ML-r2SCAN+rVV10 gives a-Si0.59Mg0.31Zr0.06Y0.04O1.32N0.23 (remark: a learned potential made the glass) a mass density of 3.03 g/cm^3.
ML-r2SCAN+rVV10 predicts that a-Te59Ga25S16 (remark: a learned potential made the glass) has a mass density of 5.09 g/cm^3.
ML-r2SCAN+rVV10 gives a-SiO2-B2O3-SrO (molar ratio 86.3:9.3:4.4) (remark: a learned potential made the glass) a mass density of 2.25 g/cm^3.
ML-r2SCAN+rVV10 predicts that a-SrO–TeO2–SiO2 (61 mol% SrO, 28 mol% TeO2, 11 mol% SiO2) (remark: a learned potential made the glass) has a mass density of 4.72 g/cm^3.
ML-r2SCAN meta-GGA predicts that Co71B15Si14 metallic glass (remark: a learned potential made the glass) has a mass density of 7.83 g/cm^3.
ML-r2SCAN+rVV10 predicts that amorphous Al58Mg34Fe8 oxynitride with 42% N (remark: a learned potential made the glass) has a mass density of 3.12 g/cm^3.
ML-r2SCAN+rVV10 predicts that a-S43Te35Ge14Se8 (remark: a learned potential made the glass) has a mass density of 4.04 g/cm^3.
ML-r2SCAN+rVV10 predicts that a-HfO2–B2O3–GeO2 (74.2 mol% HfO2, 12.4 mol% B2O3, 13.5 mol% GeO2) (remark: a learned potential made the glass) has a mass density of 7.51 g/cm^3.
ML-r2SCAN+rVV10 predicts that a-Te34Ga27Ge27As12 (remark: a learned potential made the glass) has a mass density of 5.34 g/cm^3.
ML-r2SCAN+rVV10 predicts that a-Ga2O3–Nb2O5 (63 mol% Ga2O3, 37 mol% Nb2O5) (remark: a learned potential made the glass) has a mass density of 4.76 g/cm^3.
ML-r2SCAN+rVV10 predicts that a-Sb74Sn26 (remark: a learned potential made the glass) has a mass density of 6.26 g/cm^3.
ML-r2SCAN+rVV10 predicts that amorphous Zr50Hf26La24 oxynitride with 43% N (remark: a learned potential made the glass) has a mass density of 6.78 g/cm^3.
ML-r2SCAN+rVV10 predicts that a-Y2O3–Ta2O5 (68 mol% Y2O3, 32 mol% Ta2O5) (remark: a learned potential made the glass) has a mass density of 6.40 g/cm^3.
ML-r2SCAN+rVV10 predicts that amorphous Nb70Ti30 oxide (remark: a learned potential made the glass) has a mass density of 4.21 g/cm^3.
ML-r2SCAN+rVV10 predicts that a-Se68Ge25Sn7 (remark: a learned potential made the glass) has a mass density of 4.32 g/cm^3.
ML-r2SCAN+rVV10 predicts that a-Zr0.42La0.38Hf0.2O1.45N0.24 (remark: a learned potential made the glass) has a mass density of 6.55 g/cm^3.